Properties predicted by machine learning for known or invented materials (not calculations).

ML-r2SCAN+rVV10 gives Lu2Si2O7(110)/AgCd2GaS4(010) (remark: this method failed a lab check) a work of separation of 0.68 J/m².
ML-r2SCAN meta-GGA gives a neutral C vacancy in Ta2Cr2C3 in C2/m (C-rich) a formation energy of 1.61 eV.
ML-r2SCAN meta-GGA predicts that Sr8Be2SnSi5Bi4O28 in P1 has a bulk modulus of 76 GPa.
ML-r2SCAN+U gives NbO20P4Sb3 in I4, #79 a bulk modulus of 86 GPa.
ML-r2SCAN meta-GGA gives Lu4N17P3Sn6 in Cm, #8 a shear modulus of 85 GPa.
ML-r2SCAN meta-GGA predicts that Ga2GeS in I-42d has a predicted band gap of 1.18 eV.
ML-r2SCAN with HSE06 band edges predicts that a missing O atom in MoO11V2W in R3m, #160 (remark: further charges may be stable) has a transition level above valence band (0/-1) of 2.54 eV.
ML-r2SCAN meta-GGA predicts that Ga5Sn3PtAu2 in P63/mcm has a predicted band gap of 0.00 eV.
ML-HSE06 with spin–orbit coupling predicts that the Al0.375Ga0.625As0.0625Sb0.9375/MgTe0.5Se0.5 heterojunction grown on InP(001) (remark: this method failed a lab check) has a hole barrier from the first layer into the second of 1.68 eV.
ML-r2SCAN+rVV10 with HSE06 band edges predicts that MgTe2O5(010) covered by Y2SiO5(20-1) has a valence offset (film less substrate) of -1.63 eV.
ML-r2SCAN+rVV10 gives R-3m Bi4Te3(10-14) on R3m InSe(0001) (remark: this method failed a lab check) a work of separation of 0.23 J/m².
ML-r2SCAN meta-GGA predicts that AlY2 in Pnma, #62 has a plasma frequency of 2.18 eV.
ML-r2SCAN+rVV10 with HSE06 band edges predicts that a Mg dopant on an Al site in Al5Ga5Ge4Sb6 in Cm, #8 (at the chemical potential limit most favorable to the defect) (remark: further charges may be stable) has a formation energy with Fermi level in mid gap of 0.38 eV.
ML-r2SCAN+D3 predicts that a-S0.77Sb0.09Si0.08Te0.06 (remark: a learned potential made the glass) has a formation energy of -0.13 eV/atom.
ML-r2SCAN+U gives a neutral O vacancy in MoPO3 in P1 (O-rich) a formation energy of 4.63 eV.
ML-r2SCAN+rVV10 gives BaMg2Sb2(10-11)/CeO2(110) (remark: this method failed a lab check) a work of separation of 1.22 J/m².
ML-r2SCAN meta-GGA predicts that a-Al0.66Si0.28Y0.06O1.64 (remark: a learned potential made the glass) has a formation energy of -3.10 eV/atom.
ML-r2SCAN meta-GGA predicts that Al4Cu15Fe5Mn18Ni3 in Cmmm, #65 has a plasma frequency of 3.31 eV.
ML-r2SCAN meta-GGA predicts that the (10-10) surface of Nb3CuAl3Ge2 in P-62m has a surface energy of 1.60 J/m².
an ML model of the study of adsorption in HSE06 (starting from r2SCAN's structures) predicts that a (11-20)-oriented Au5Mn3Sn2 surface in R-3m, #166 has an adsorption energy of H by HSE06 of -0.07 eV.
ML-HSE06 with spin–orbit coupling gives the In0.3125Ga0.6875As0.75Sb0.25/In0.6875Al0.25Ga0.0625As heterojunction grown on InP(001) (remark: this method failed a lab check) a hole barrier from the first layer into the second of 0.36 eV.
ML-r2SCAN meta-GGA gives a ZrGe2/InAlAs2(110) Schottky contact an interface energy of 0.58 J/m².
ML-HSE06 hybrid DFT predicts that a (20-3)-oriented BaS4Sb2 surface in P21/c, #14 (from the bulk band edges) has an ionization potential of 5.22 eV.
ML-r2SCAN+rVV10 with HSE06 band edges gives K(110) on Li3PO4(110) (lithiophosphate structure) an electron barrier of 2.64 eV.